Near room temperature, the ML-estimated room-temperature thermal conductivity of LiNdO$_{2}$ is 5.5 W/(m K).
Near room temperature, the ML-estimated room-temperature thermal conductivity of ZnSTe$_{3}$ is 0.447 W/(m K).
Near room temperature, the ML-estimated room-temperature thermal conductivity of Fe6W2O13 is 1.58 W/(m K).
Near room temperature, the ML-estimated room-temperature thermal conductivity of NbBi$_{3}$O$_{7}$ (Cmcm) is 0.53 W/(m K).